Neural-network predictions for known or invented materials (not simulated directly)

With ML-r2SCAN+rVV10 with HSE06 band edges, we obtain for I-42d MgGeP2(001) on I4mm BaSrTi2O6(100) [perovskite (110)] a valence offset (film less substrate) of 2.72 eV.

Calculations on the AuSn–Si(100) interface with ML-r²SCAN yield an interface energy of 0.73 J/m².

With ML-r²SCAN, we obtain for hexagonal Li9La2As5 (P63mc) an estimated band gap of 1.02 eV.

With ML-r²SCAN, we obtain for RuO2 on β-Ga2O3(001) an interface energy of 1.56 J/m².